Mg₄MnGe₄B₇N₁₆ [I4̄2m]; ML-DFT (r2SCAN); electronic permittivity by r2SCAN 5.23
Ca2CuGe2P3 [P63/mmc]; ML-DFT (r2SCAN); electronic permittivity 12.0